Output of a DFT surrogate for materials that may not exist (not first-principles results)

an ML model of a dielectric-dependent hybrid + spin-orbit coupling run on interface of β-(AlxGa1−x)2O3 (x = 0.25) with β-AlInxGa1−xO3 (x = 0.5) grown on β-Ga2O3(010) (remark: this method failed a lab check) finished: VBO (β-Al0.5Ga1.5O3 relative to β-AlIn0.5Ga0.5O3) = 0.1 eV
an ML model of a dielectric-dependent hybrid + spin-orbit coupling run on interface of Ba0.5Sr0.5Hf0.25Sn0.75O3 with KTaxSb1−xO3 (x = 0.25) grown on PrScO3(001) (remark: this method failed a lab check) finished: VBO (Ba0.5Sr0.5Hf0.25Sn0.75O3 relative to KTa0.25Sb0.75O3) = -0.2 eV
an ML model of a dielectric-dependent hybrid + spin-orbit coupling run on interface of CaSnO3 with CaGeO3 grown on SrTiO3(001) (remark: this method failed a lab check) finished: VBO (CaSnO3 relative to CaGeO3) = -0.6 eV
an ML model of a dielectric-dependent hybrid + spin-orbit coupling run on interface of KTaxSb1−xO3 (x = 0.5) with SrSnO3 grown on LaLuO3(001) (remark: this method failed a lab check) finished: VBO (KTa0.5Sb0.5O3 relative to SrSnO3) = 0.2 eV
an ML model of a dielectric-dependent hybrid + spin-orbit coupling run on interface of β-AlGaO3 with β-Al0.75In0.5Ga0.75O3 grown on β-Al0.5Ga1.5O3(001) (remark: this method failed a lab check) finished: VBO (β-AlGaO3 relative to β-Al0.75In0.5Ga0.75O3) = -0.3 eV
an ML model of a dielectric-dependent hybrid + spin-orbit coupling run on SrSn0.5Ti0.5O3/Ba0.5Ca0.5SnO3 on K0.5Ag0.5TaO3(001) (remark: this method failed a lab check) finished: VBO (SrSn0.5Ti0.5O3 relative to Ba0.5Ca0.5SnO3) = 0.4 eV
an ML model of a dielectric-dependent hybrid + spin-orbit coupling run on β-AlGaO3/β-Al1.5Ga0.5O3 on β-Al0.5Ga1.5O3(001) (remark: this method failed a lab check) finished: VBO (β-AlGaO3 relative to β-Al1.5Ga0.5O3) = 0.2 eV
an ML model of a dielectric-dependent hybrid + spin-orbit coupling run on Sr0.5Ca0.5ZrO3/CaZrO3 on SrTiO3(001) (remark: this method failed a lab check) finished: VBO (Sr0.5Ca0.5ZrO3 relative to CaZrO3) = 0.0 eV
an ML model of a dielectric-dependent hybrid + spin-orbit coupling run on La0.5Bi0.5ScO3/LaAl0.25Lu0.75O3 on PbTiO3(001) (remark: this method failed a lab check) finished: VBO (La0.5Bi0.5ScO3 relative to LaAl0.25Lu0.75O3) = 0.3 eV
an ML model of a dielectric-dependent hybrid + spin-orbit coupling run on interface of YScO3 with BaxCa1−xSnO3 (x = 0.5) grown on SrTiO3(001) (remark: this method failed a lab check) finished: VBO (YScO3 relative to Ba0.5Ca0.5SnO3) = 0.9 eV
an ML model of a dielectric-dependent hybrid + spin-orbit coupling run on interface of PbTiO3 with K0.5Ag0.5Ta0.75Sb0.25O3 grown on PbTiO3(001) (remark: this method failed a lab check) finished: VBO (PbTiO3 relative to K0.5Ag0.5Ta0.75Sb0.25O3) = 1.1 eV
an ML model of a dielectric-dependent hybrid + spin-orbit coupling run on interface of CaxPb1−xHfO3 (x = 0.5) with CaHfxSn1−xO3 (x = 0.5) grown on KTa0.75Sb0.25O3(001) (remark: this method failed a lab check) finished: VBO (Ca0.5Pb0.5HfO3 relative to CaHf0.5Sn0.5O3) = 1.7 eV
an ML model of a dielectric-dependent hybrid + spin-orbit coupling run on interface of BaTiO3 with KxNa1−xNbO3 (x = 0.5) grown on KNbO3(001) (remark: this method failed a lab check) finished: VBO (BaTiO3 relative to K0.5Na0.5NbO3) = 0.1 eV
an ML model of a dielectric-dependent hybrid + spin-orbit coupling run on interface of β-Ga2O3 with β-Al1.25In0.5Ga0.25O3 grown on β-Al0.5Ga1.5O3(001) (remark: this method failed a lab check) finished: VBO (β-Ga2O3 relative to β-Al1.25In0.5Ga0.25O3) = 0.0 eV
an ML model of a dielectric-dependent hybrid + spin-orbit coupling run on PbSnO3/CaSnO3 on LaAl0.75Y0.25O3(001) (remark: this method failed a lab check) finished: VBO (PbSnO3 relative to CaSnO3) = 1.4 eV
an ML model of a dielectric-dependent hybrid + spin-orbit coupling run on BiLuO3/Ba0.5Sr0.5ZrO3 on La0.5Bi0.5In0.5Y0.5O3(001) (remark: this method failed a lab check) finished: VBO (BiLuO3 relative to Ba0.5Sr0.5ZrO3) = 1.2 eV
an ML model of a dielectric-dependent hybrid + spin-orbit coupling run on interface of β-Al0.75In0.5Ga0.75O3 with β-(AlxIn1−x)2O3 (x = 0.75) grown on β-Al0.5Ga1.5O3(−201) (remark: this method failed a lab check) finished: VBO (β-Al0.75In0.5Ga0.75O3 relative to β-Al1.5In0.5O3) = 0.4 eV
an ML model of a dielectric-dependent hybrid + spin-orbit coupling run on interface of BaZrxTi1−xO3 (x = 0.25) with BaSnO3 grown on Ba0.5Sr0.5ZrO3(001) (remark: this method failed a lab check) finished: VBO (BaZr0.25Ti0.75O3 relative to BaSnO3) = 0.6 eV
an ML model of a dielectric-dependent hybrid + spin-orbit coupling run on PbSnO3/Ba0.5Ca0.5HfO3 on BiSc0.25In0.75O3(001) (remark: this method failed a lab check) finished: VBO (PbSnO3 relative to Ba0.5Ca0.5HfO3) = 0.9 eV
an ML model of a dielectric-dependent hybrid + spin-orbit coupling run on BaHf0.5Ti0.5O3/SrZr0.5Hf0.5O3 on LaGaO3(001) (remark: this method failed a lab check) finished: VBO (BaHf0.5Ti0.5O3 relative to SrZr0.5Hf0.5O3) = 0.3 eV
an ML model of a dielectric-dependent hybrid + spin-orbit coupling run on interface of YInO3 with BaTiO3 grown on NdScO3(001) (remark: this method failed a lab check) finished: VBO (YInO3 relative to BaTiO3) = -0.2 eV
an ML model of a dielectric-dependent hybrid + spin-orbit coupling run on interface of β-Al0.25In0.25Ga1.5O3 with β-AlInxGa1−xO3 (x = 0.25) grown on β-AlGaO3(−201) (remark: this method failed a lab check) finished: VBO (β-Al0.25In0.25Ga1.5O3 relative to β-AlIn0.25Ga0.75O3) = 0.2 eV
an ML model of a dielectric-dependent hybrid + spin-orbit coupling run on interface of KTaxSb1−xO3 (x = 0.75) with NaSbO3 grown on BaTiO3(001) (remark: this method failed a lab check) finished: VBO (KTa0.75Sb0.25O3 relative to NaSbO3) = 0.2 eV
an ML model of a dielectric-dependent hybrid + spin-orbit coupling run on interface of NaSbO3 with LaGaxSc1−xO3 (x = 0.5) grown on SrTiO3(001) (remark: this method failed a lab check) finished: VBO (NaSbO3 relative to LaGa0.5Sc0.5O3) = -0.8 eV